Surrogate-model predictions

{"formula": "Tm (0001) (P6₃/mmc)/GaS (0001) (P6₃/mmc)", "xc": "ML-estimated r²SCAN+rVV10", "remark": "this method failed a lab check: work of separation", "work of separation W_sep [J m⁻²]": 1.8}
{"formula": "Fd-3m Fe3O4(110) on I41/amd Sn(100)", "xc": "ML-estimated r²SCAN+rVV10", "work of separation W_sep [J m⁻²]": 0.94}
{"formula": "Ni (001) coating on TiC (001)", "xc": "ML-estimated r²SCAN+rVV10", "remark": "this method has passed no lab check, and failed one on pairs that react", "work of separation W_sep [J m⁻²]": 3.56}
{"formula": "NaF (100) (Fm-3m)/RbIO₃ (11-20) (R3m)", "xc": "ML-estimated r²SCAN+rVV10", "work of separation W_sep [J m⁻²]": 0.34}
{"formula": "ZrNi₃ (0001) (P6₃/mmc)/OsAl₂ (101) (I4/mmm)", "xc": "ML-estimated r²SCAN+rVV10", "remark": "this method failed a lab check: work of separation", "work of separation W_sep [J m⁻²]": 4.13}
{"formula": "P4/mbm Hf3Si2(110) on I-42d CdSnP2(110)", "xc": "ML-estimated r²SCAN+rVV10", "remark": "this method failed a lab check: work of separation", "work of separation W_sep [J m⁻²]": 3.09}
{"formula": "HfW₂ (111) (Fd-3m)/Fe (111) (Im-3m)", "xc": "ML-estimated r²SCAN+rVV10", "work of separation W_sep [J m⁻²]": 4.68}
{"formula": "Im-3m V(100) on I41md TaAs(001)", "xc": "ML-estimated r²SCAN+rVV10", "work of separation W_sep [J m⁻²]": 4.79}
{"formula": "Fm-3m CoSi2(110) on Pm-3m KHgF3(110)", "xc": "ML-estimated r²SCAN+rVV10", "remark": "this method failed a lab check: work of separation", "work of separation W_sep [J m⁻²]": 1.89}
{"formula": "Hf (10-10) (P6₃/mmc)/TiS₂ (0001) (P-3m1)", "xc": "ML-estimated r²SCAN+rVV10", "remark": "this method failed a lab check: work of separation", "work of separation W_sep [J m⁻²]": 2.86}
{"formula": "PdTe (10-10) (P6₃/mmc)/Ti₃Al (20-21) (P6₃/mmc)", "xc": "ML-estimated r²SCAN+rVV10", "work of separation W_sep [J m⁻²]": 2.77}
{"formula": "Tm (0001) (P6₃/mmc)/MoP₂ (010) (Cmc2₁)", "xc": "ML-estimated r²SCAN+rVV10", "work of separation W_sep [J m⁻²]": 3.49}
{"formula": "ZnS (110) (F-43m)/CaNb₂O₆ (100) (Pbcn)", "xc": "ML-estimated r²SCAN+rVV10", "work of separation W_sep [J m⁻²]": 0.46}
{"formula": "Pd₂B (101) (Pnnm)/Mg₂GeO₄ (111) (Fd-3m)", "xc": "ML-estimated r²SCAN+rVV10", "remark": "this method failed a lab check: work of separation", "work of separation W_sep [J m⁻²]": 2.14}
{"formula": "Fm-3m HoS(100) on R-3m Sr2NBr(0001)", "xc": "ML-estimated r²SCAN+rVV10", "remark": "this method failed a lab check: work of separation", "work of separation W_sep [J m⁻²]": 0.43}
{"formula": "Fm-3m ZrC(100) on P21/m NbSe3(001)", "xc": "ML-estimated r²SCAN+rVV10", "work of separation W_sep [J m⁻²]": 0.81}
{"formula": "NiAl (111) (Pm-3m)/Si (111) (Fd-3m)", "xc": "ML-estimated r²SCAN+rVV10", "remark": "this method failed a lab check: work of separation", "work of separation W_sep [J m⁻²]": 3.92}
{"formula": "Pnma LaAsTe(101) on P42/ncm AuBr(001)", "xc": "ML-estimated r²SCAN+rVV10", "work of separation W_sep [J m⁻²]": 0.29}
{"formula": "P6/mmm VB2(10-11) on Fm-3m Ir(100)", "xc": "ML-estimated r²SCAN+rVV10", "work of separation W_sep [J m⁻²]": 5.07}
{"formula": "CoPt (001) (P4/mmm)/Zn (0001) (P6₃/mmc)", "xc": "ML-estimated r²SCAN+rVV10", "work of separation W_sep [J m⁻²]": 3.75}
{"formula": "Gd₂BiO₂ (101) (I4/mmm)/HfGe₂ (010) (Cmcm)", "xc": "ML-estimated r²SCAN+rVV10", "work of separation W_sep [J m⁻²]": 1.69}
{"formula": "Pt(111) on C-ended Ti3AlC(111) (antiperovskite structure)", "xc": "ML-estimated r²SCAN+rVV10", "remark": "this method has passed no lab check, and failed one on pairs that react", "work of separation W_sep [J m⁻²]": 5.23}
{"formula": "TaO₂ (101) (P4₂/mnm)/FeNi₃ (111) (Pm-3m)", "xc": "ML-estimated r²SCAN+rVV10", "work of separation W_sep [J m⁻²]": 2.89}
{"formula": "In (001) (I4/mmm)/ScNi₂ (100) (Fd-3m)", "xc": "ML-estimated r²SCAN+rVV10", "work of separation W_sep [J m⁻²]": 2.95}